crystal  theory  remark  formation energy [eV/atom]
amorphous La–Si–Ti–O–N (18.7 at.% La, 18.7 at.% Si, 1.6 at.% Ti, 46.4 at.% O and 14.7 at.% N)  ML-r²SCAN  a learned potential made the glass  -2.88
amorphous GaSbS (atomic ratio Ga:Sb:S = 10:18:72)  ML-r²SCAN+D3  a learned potential made the glass  -0.20